Estimates, from a fitted model

Table. ML-estimated formation enthalpy [eV/atom].
SrB | -0.22
TiC₁₂ | 0.01
CuSi | -0.04
IrBr | -0.05
ZrP0.4S1.6 [P4/nmm] | -1.7
orthorhombic antimony sulfochloride [Pnma, no. 62] | -0.61
KSrP₃O₉ | -2.7
lead tetrabromide | -0.56
rhombohedral Ga₃Br₈ [R-3m, no. 166] | -1.0
EuTi₂Se₅ | -1.5
MoS3 | -0.64
H₂Zn₁₇ | -0.03
SrMnS3 | -1.4
Yb₂EuZrAs₂O₁₁ | -3.0
FeBi₂Se₄ | -0.35
phosphorus pentachloride | -0.75